Ti13O22 in P-1
functional: ML-r2SCAN+U and HSE06
static k value: 31